Machine-learning estimates, not calculations

Calculations on Co migration by the interstitial mechanism in SiC (F-43m) (3C, charge 0) with ML-estimated DFT-r2SCAN yield a migration barrier of 1.66 eV.
Calculations on a N$_{i}$-Sn$_{Hf}$ pair in monoclinic HfO$_{2}$ (P2$_{1}$/c) with ML-predicted DFT-HSE06 yield an association energy (positive means attraction) for neutral pair from neutral constituents of 0.17 eV.
With ML-predicted DFT-HSE06, we obtain for an Y$_{Zr}$-P$_{O}$ pair in m-ZrO$_{2}$ an association energy (positive means attraction) for P$_{O}$[5+] + Y$_{Zr}$[-] -> (P$_{O}$-Y$_{Zr}$)[4+] of 1.28 eV.